Output of a DFT surrogate for real and hypothetical materials (not simulated directly).

crystal, method, remark, E_F − E_v at the interface [eV]
3C-SiC(100) with a ReB2 overlayer, ML-r2SCAN with HSE06 band edges, this method failed a lab check, 1.83